NiGa/GaN (0001) stack by ML-r2SCAN meta-GGA → interfacial energy 1.42 J m⁻²
Sc5Si3/CdTe (001) stack by ML-r2SCAN meta-GGA → interfacial energy -0.21 J m⁻²
TiSb2 on Si(110), with segregated W by ML-r2SCAN meta-GGA → interfacial energy 1.05 J m⁻²
Hf3Rh5/4H-SiC (0001) stack by ML-r2SCAN meta-GGA → interfacial energy 1.57 J m⁻²